Estimates for ideal, clean interfaces

cubic Cr3Si(100)/orthorhombic ScSi(111) by surrogate r²SCAN+rVV10 => work of separation 3.37 J/m²
orthorhombic NiB(010)/cubic ZrCoBi(110) by surrogate r²SCAN+rVV10 (remark: this method failed a lab check: work of separation) => work of separation 2.47 J/m²
TiSi2(010) [Cmcm]/orthorhombic InPO4(011) by surrogate r²SCAN+rVV10 (remark: this method failed a lab check: work of separation) => work of separation 1.92 J/m²
hexagonal MoP(10-10)/cubic SrTiO3(100) by surrogate r²SCAN+rVV10 (remark: this method failed a lab check: work of separation) => work of separation 1.12 J/m²
cubic NbO(100)/trigonal Li2ZrF6(10-10) by surrogate r²SCAN+rVV10 (remark: this method failed a lab check: work of separation) => work of separation 0.66 J/m²
orthorhombic CuSe2(001)/tetragonal TaNi2(110) by surrogate r²SCAN+rVV10 => work of separation 3.16 J/m²
cubic Co2MnSi(110)/tetragonal TaRu(101) by surrogate r²SCAN+rVV10 => work of separation 4.44 J/m²
P6/mmm YGa2(10-11) on I-4 Cu2ZnSnS4(100) by surrogate r²SCAN+rVV10 (remark: this method failed a lab check: work of separation) => work of separation 1.58 J/m²
tetragonal ZrSiS(001)/rhombohedral NaYS2(10-14) by surrogate r²SCAN+rVV10 (remark: this method failed a lab check: work of separation) => work of separation 0.39 J/m²
tetragonal CuInTe2(110)/rhombohedral Bi2Te2Se(0001) by surrogate r²SCAN+rVV10 => work of separation 0.18 J/m²
rhombohedral RbHoO2(0001)/cubic Ge(111) by surrogate r²SCAN+rVV10 => work of separation 0.43 J/m²
R-3m Bi(0001) on P-3m1 Ho2O2Se(0001) by surrogate r²SCAN+rVV10 (remark: this method failed a lab check: work of separation) => work of separation 0.33 J/m²
Pnnm InS(010) on Fm-3m K2S(111) by surrogate r²SCAN+rVV10 => work of separation 0.31 J/m²
monoclinic Ti8Se3(001)/tetragonal CuGaSe2(110) by surrogate r²SCAN+rVV10 (remark: this method failed a lab check: work of separation) => work of separation 2.01 J/m²
TaN(10-10) [P-6m2]/rhombohedral GeTe(11-20) by surrogate r²SCAN+rVV10 (remark: this method failed a lab check: work of separation) => work of separation 0.7 J/m²
Fm-3m Pb(110) on C2221 Y3TaO7(100) by surrogate r²SCAN+rVV10 (remark: this method failed a lab check: work of separation) => work of separation 0.66 J/m²
Fm-3m TbN(100) on Fm-3m Rb2O(111) by surrogate r²SCAN+rVV10 => work of separation 0.43 J/m²
W(110) [Im-3m]/trigonal Ta2C(0001) by surrogate r²SCAN+rVV10 => work of separation 6.04 J/m²
cubic HfW2(100)/tetragonal Mn2Au(001) by surrogate r²SCAN+rVV10 => work of separation 4.51 J/m²
Co(0001)/CaO(110) by surrogate r²SCAN+rVV10 (remark: this method failed a lab check: a work of adhesion's change between two substrates) => work of separation 1.62 J/m²
hexagonal MnTe(10-10)/cubic Mg3NF3(100) by surrogate r²SCAN+rVV10 => work of separation 0.35 J/m²
cubic CoAl(110)/orthorhombic Nb2C(100) by surrogate r²SCAN+rVV10 => work of separation 3.26 J/m²
Tl(0001)/TaN-terminated tungsten carbide-structured TaN(10−11) by surrogate r²SCAN+rVV10 (remark: this method has passed no lab check, and failed one on pairs that react) => work of separation 1.55 J/m²
I4/mmm MoSi2(001) on Fm-3m Rb2SnCl6(100) by surrogate r²SCAN+rVV10 (remark: this method failed a lab check: work of separation) => work of separation 0.34 J/m²